Within ML-r2SCAN+rVV10, the interface between Au(001) and MoO₃(100) (remark: this method failed a lab check) is found to have a W_sep of 0.51 J/m^2.
Within ML-r2SCAN+rVV10, Al(111) on NaTaO3(010) (orthorhombic perovskite structure) (remark: this method failed a lab check) is found to have a W_sep of 0.65 J/m^2.
Rh(111) on V-ended VB2(0001) (aluminium diboride structure) was studied in ML-r2SCAN+rVV10 (remark: this method failed a lab check), where its W_sep equals 6.17 J/m^2.
the interface between Rh(111) and ScPO₄(100) was studied in ML-r2SCAN+rVV10 (remark: this method failed a lab check), where its W_sep equals 0.84 J/m^2.
Within ML-r2SCAN+rVV10, the interface between CuZn(110) and Sr-terminated SrZrO₃(010) (remark: this method failed a lab check) is found to have a W_sep of 0.91 J/m^2.
the interface between NiAl(110) and WO₂(100) was studied in ML-r2SCAN+rVV10 (remark: this method failed a lab check), where its W_sep equals 1.71 J/m^2.
Within ML-r2SCAN+rVV10, In(101) on VSi-ended V3Si(001) (A15 structure) (remark: this method failed a lab check) is found to have a W_sep of 2.44 J/m^2.
Na(110) on RhSi(001) (FeSi structure) was studied in ML-r2SCAN+rVV10 (remark: this method failed a lab check), where its W_sep equals 1.45 J/m^2.
Within ML-r2SCAN+rVV10, the interface between CuZn(110) and La-terminated La₂SiO₅(010) (remark: this method failed a lab check) is found to have a W_sep of 0.82 J/m^2.
Within ML-r2SCAN+rVV10, the interface between AgMg(110) and Si₂N₂O(010) (remark: this method failed a lab check) is found to have a W_sep of 1.97 J/m^2.
Within ML-r2SCAN+rVV10, the interface between Re(0001) and La₂SiO₅(−101) (remark: this method failed a lab check) is found to have a W_sep of 1.26 J/m^2.
Within ML-r2SCAN+rVV10, Au(001) on CaMoO4(001) (scheelite structure) (remark: this method failed a lab check) is found to have a W_sep of 0.49 J/m^2.
Within ML-r2SCAN+rVV10, the interface between Os(0001) and B₂O₃(01−11) (remark: this method failed a lab check) is found to have a W_sep of 0.54 J/m^2.
Within ML-r2SCAN+rVV10, the interface between Mo(110) and HfGeO₄(001) (remark: this method failed a lab check) is found to have a W_sep of 2.24 J/m^2.
Within ML-r2SCAN+rVV10, the interface between La(111) and MgGa₂O₄(001) (remark: this method failed a lab check) is found to have a W_sep of 1.58 J/m^2.
Ir(001) on YB-ended YB2(11−21) (aluminium diboride structure) was studied in ML-r2SCAN+rVV10 (remark: this method failed a lab check), where its W_sep equals 4.76 J/m^2.
the interface between Cr(110) and B-terminated Mo₂B(001) was studied in ML-r2SCAN+rVV10 (remark: this method failed a lab check), where its W_sep equals 4.82 J/m^2.
the interface between CoAl(110) and LiCl(110) was studied in ML-r2SCAN+rVV10 (remark: this method failed a lab check), where its W_sep equals 0.53 J/m^2.
Within ML-r2SCAN+rVV10, Cu(111) on ZnWO4(010) (wolframite structure) (remark: this method failed a lab check) is found to have a W_sep of 0.84 J/m^2.
the interface between Ga(010) and CeO₂(110) was studied in ML-r2SCAN+rVV10 (remark: this method failed a lab check), where its W_sep equals 1.46 J/m^2.
the interface between Au(001) and TeO₂(101) was studied in ML-r2SCAN+rVV10 (remark: this method failed a lab check), where its W_sep equals 0.57 J/m^2.
the interface between CuAu(101) and N-terminated tungsten carbide-structured TaN(10−12) was studied in ML-r2SCAN+rVV10 (remark: this method failed a lab check), where its W_sep equals 1.57 J/m^2.
Within ML-r2SCAN+rVV10, the interface between Bi(0001) and Nb-terminated Nb₂AlC(0001) (remark: this method failed a lab check) is found to have a W_sep of 1.90 J/m^2.
Within ML-r2SCAN+rVV10, the interface between Pb(111) and ZnAl₂O₄(001) (remark: this method failed a lab check) is found to have a W_sep of 0.44 J/m^2.
Within ML-r2SCAN+rVV10, the interface between Cd(0001) and Sr-terminated SrHfO₃(010) (remark: this method failed a lab check) is found to have a W_sep of 0.66 J/m^2.
the interface between Al₃Sc(111) and LaAlO₃(10−14) was studied in ML-r2SCAN+rVV10 (remark: this method failed a lab check), where its W_sep equals 1.27 J/m^2.
the interface between CoAl(110) and Li₂O(110) was studied in ML-r2SCAN+rVV10 (remark: this method failed a lab check), where its W_sep equals 1.28 J/m^2.
Within ML-r2SCAN+rVV10, Cr(110) on B-ended MoB2(0001) (rhombohedral MoB2 structure) (remark: this method failed a lab check) is found to have a W_sep of 4.83 J/m^2.
Within ML-r2SCAN+rVV10, the interface between Na(110) and CaO(001) (remark: this method failed a lab check) is found to have a W_sep of 0.33 J/m^2.
Within ML-r2SCAN+rVV10, Ir(001) on PbWO4(101) (scheelite structure) (remark: this method failed a lab check) is found to have a W_sep of 0.94 J/m^2.
Within ML-r2SCAN+rVV10, the interface between Au(001) and Hf-terminated HfB₂(0001) (remark: this method failed a lab check) is found to have a W_sep of 4.45 J/m^2.
the interface between Rh(001) and PdCoO₂(01−12) was studied in ML-r2SCAN+rVV10 (remark: this method failed a lab check), where its W_sep equals 2.75 J/m^2.